Estimates, from a fitted model

For each compound: ML-estimated highest phonon frequency [cm^-1]; ML-estimated bulk modulus [GPa]; ML-estimated melting point [K]; ML-estimated Debye temperature θ_D [K]
HSbI4: 886 11.2 447 110
ErFe0.8Al0.2O3: 716 186 1921 480
FeSnP2: 408 97 1096 400
LiRb2InF6 (Fm-3m, No. 225): 511 41.3 1199 310
Cd0.99Mn0.01O1.968: 847 125 1209 360
Sr0.9457Ca0.0498Pr0.003ZrO3: 777 154 2783 550
GdNi4P2: 378 160 1618 400
Ga3SbAs2: 260 68 1199 310
ordered LiMo0.5W0.5S3: 518 36.9 1085 270
Cr2Ag3P3F24: 931 21.3 543 210
Hf0.92Te0.3Se0.7: 219 117 2142 280
K2V2.92Nb0.08O8: 993 38.1 1050 330
RbCSN4O7: 2250 17.8 441 230
LaC6: 1626 137 2330 510
InBaF4: 453 47.7 1071 250
P4Cl5: 543 9.4 331 170
H3NbSe8: 1351 18.5 658 180
Mn0.78Fe0.22CO3: 1471 110 1234 500
Mn3AlC2: 674 146 1731 590
La6Tb4Hg3S4O14: 618 100 1884 290
KCo9H10C: 1417 114 925 500
CdMnB2O6: 1253 150 1414 530
Mn7Bi10Cl8O18: 560 53 1160 230
NaF0.7H0.3 (Fm-3m, No. 225): 710 38.3 1030 470
BaSm2O4 (I4_1/a, No. 88): 555 109 2304 350
KReSe4: 311 16.6 868 140
K6Ge3SF24: 790 23.7 615 250
NaAgSn2: 185 38.1 652 190
Ta2O: 463 271 2598 370
MnBe2H20N2O6F8 (P2_1/c, No. 14): 3020 24.3 490 390
C2Ni2: 875 222 1373 560
KCrS3Cl: 496 21.5 862 230